Surrogate-model predictions

Compound  Space group  Case  Method  Result
4H-SiC  -  F–F defect pair (F_Si–F_i)  surrogate DFT-HSE06  pairing energy ((F_Si-F_i)^2+ from F_Si^+ + F_i^+, isolated defects minus complex) 3.82 eV
WS2  P63/mmc  In migration by the interstitial mechanism, bulk 2H, charge +3  estimated DFT-r2SCAN  migration barrier 1.34 eV
GeO2  P42/mnm  I migration by the vacancy mechanism, rutile, on O's site, paired with a vacancy of O, charge +1  ML-estimated DFT-HSE06  migration barrier 3.75 eV
fluorite CaF2  -  P–vacancy defect pair (PCa–VCa)  surrogate DFT-HSE06  pairing energy ((P_Ca-V_Ca)^5- from P_Ca^3- + V_Ca^2-, isolated defects minus complex) -1.33 eV
ZrO2  P2_1/c  Se–vacancy pair moving on the O sublattice, monoclinic, neutral charge state  ML-predicted DFT-r2SCAN  migration barrier 2.75 eV
m-HfO2  -  F–N defect pair (F_i–N_i)  surrogate DFT-HSE06  pairing energy (neutral defects, isolated defects minus complex) 2.26 eV
beta-Si3N4  -  B–Cr defect pair (B_Si–Cr_i)  ML-DFT-HSE06  pairing energy ((B_Si-Cr_i)^0 from B_Si^- + Cr_i^+, isolated defects minus complex) 1.43 eV
zinc-blende GaAs  F-43m  C–H defect pair (C_As–H_i)  ML-estimated DFT-HSE06  pairing energy (neutral defects, isolated defects minus complex) 2.71 eV